Within ML-r2SCAN with HSE06 band edges, the yttrium vacancy in NaY₃SiS₇ [P6₃] (remark: further charges may be stable) is found to have an ε(+/0) − Ev of 0.79 eV.
The (001) face of ScHf₅N₅ [C2/m] was studied in ML-r2SCAN+rVV10, where its surface energy σ equals 2.49 J/m^2.
The (010) face of NdMoO₄Br [P-1] was studied in ML-r2SCAN, where its surface energy σ equals 0.39 J/m^2.
Sodium dissolved at low concentration in molybdenum was studied in ML-r2SCAN, where its enthalpy of solution from the pure element equals 2.96 eV.
a-Co₄₉B₄₀W₁₁ was studied in ML-r2SCAN (remark: a learned potential made the glass; the modulus is about 15% above a fully relaxed glass's), where its E equals 236 GPa.
The (010) surface of RhGa [Cmcm] was studied in ML-r2SCAN, where its surface energy σ equals 1.44 J/m^2.
Within ML-r2SCAN, an amorphous SiO₂/HfO₂ gate stack with 75% V–25% Sc oxide dipole layer (remark: a learned potential made the glass; this method failed a lab check; the HfO2 is largely crystalline) is found to have a ΔVth of -0.181 V.
Within ML-r2SCAN+rVV10, amorphous 72.4Ga₂O₃-15.5ZnO-12.1SnO₂ (mol%) (remark: a learned potential made the glass) is found to have an E of 118 GPa.
The (010) face of Pm₃Si₅ [Fdd2] was studied in ML-r2SCAN, where its workfunction equals 3.55 eV.
Within ML-r2SCAN+rVV10, RbLaGeS4 [P21/m] is found to have a mh of 1.00 m₀.
Within ML-r2SCAN, the (10-10) face of La₃NiInTe₇ [P6₃] (from the bulk band edges) is found to have an ionisation energy of 5.11 eV.
Within ML-r2SCAN, the a-SiO₂/strontium oxide/a-HfO₂ heterostructure with an interlayer cation sheet density of 10.9×10¹⁴ cm⁻² (remark: a learned potential made the glass; this method failed a lab check; the HfO2 is largely crystalline) is found to have a ΔVth of -1.148 V.
BaReO₄Cl [Pmn2₁] was studied in ML-r2SCAN, where its static dielectric constant equals 8.3.
Within ML-r2SCAN+rVV10, Li₅Ce₃S₈ [R-3m] is found to have a bulk modulus of 48.6 GPa.
GaN(10-10) with a W₂B overlayer was studied in ML-r2SCAN with HSE06 band edges (remark: this method failed a lab check), where its n-SBH equals 0.72 eV.
The interchange of one W atom and one Zn atom in wurtzite-derived Zn₃WN₄ (charge: 0) was studied in ML-r2SCAN, where its defect formation energy E_form of a closely spaced antisite pair equals 5.20 eV.
NaY₈V₄Cu₄O [P4/mmm] was studied in ML-r2SCAN, where its predicted bandgap equals 0.00 eV.
O-terminated diamond(100) with a CuGa₂ overlayer was studied in ML-r2SCAN, where its interfacial energy equals -2.39 J/m^2.
Within ML-r2SCAN+rVV10, Li₂PtO₂ [I4/mmm] is found to have a conduction-band effective mass of 0.98 m₀.
the interface between Ir(111) and NaTaO₃(001) (orthorhombic perovskite structure) was studied in ML-r2SCAN+rVV10 with HSE06 band edges, where its n-SBH equals 0.77 eV.
β-Ga₂O₃(100) with a Be₅Au overlayer was studied in ML-r2SCAN, where its interfacial energy equals -3.53 J/m^2.
Cu on Sc's site in CuSc2AsTe2 [I-4m2] was studied in ML-r2SCAN+rVV10 with HSE06 band edges (remark: further charges may be stable), where its ε(0/-) − Ev equals 0.00 eV.
Within ML-r2SCAN, Ti2VPb [Cmcm] is found to have a predicted bandgap of 0.00 eV.
Within ML-r2SCAN, Sr₅Nb₃Re₃Ge₂O₂₂ [R-3] is found to have a formation energy from the elements of -2.54 eV/atom.
Within ML-r2SCAN with HSE06 band edges, an aluminum substitutional on magnesium in BaAg₂MgV₂O₈ [P-3] (remark: further charges may be stable) is found to have an ε(+/0) − Ev of 3.36 eV.
Within ML-r2SCAN, amorphous SiO₂/HfO₂ with a mixed-oxide dipole layer (50% Be, 50% La, 3.6×10¹⁴ cations/cm²) (remark: a learned potential made the glass; this method failed a lab check; the HfO2 is largely crystalline) is found to have a ΔVth of -0.354 V.
CoPd₃Hg₂Se₆ [P-3m1] was studied in ML-r2SCAN, where its formation energy from the elements equals -0.32 eV/atom.
NaLiTe [Pnma] was studied in ML-r2SCAN, where its conduction-band effective mass equals 0.262 m₀.
Ba₂(BO₃)I [P-3m1] was studied in ML-r2SCAN (remark: without LO-TO splitting), where its highest Γ-point phonon frequency equals 1275 1/cm.
Within ML-r2SCAN, the (31-1) face of Fe₃Pt₂ [C2/m] is found to have a surface energy σ of 1.91 J/m^2.
Within ML-r2SCAN+rVV10, amorphous Zn54Ge46 oxide (remark: a learned potential made the glass) is found to have an energy of formation ΔEf of -1.67 eV/atom.
amorphous 55In₂O₃–26K₂O–19Sc₂O₃ (mol%) was studied in ML-r2SCAN+rVV10 (remark: a learned potential made the glass), where its mass density equals 5.31 g/cm³.